Calculated results with some random noise added

wurtzite GaN, complex of the Cd_Ga substitutional defect and a single Li atom replacing Ga at nearest-neighbour separation by approximate HSE06 (remark: the host may rearrange around Cd_Ga–Li_Ga(+1)) → fixed-charge binding energy (q = +1) 1.63 eV